Neural-network predictions for known or invented materials.

With ML-r2SCAN, we obtain for monoclinic ZrTiWN4 [P2/m, No. 10] a modulus of rigidity (G) of 153 GPa. Calculations on LaCd2AsSe2 [P-3m1] with ML-r²SCAN+rVV10 yield a modulus of rigidity (G) of 20.2 GPa.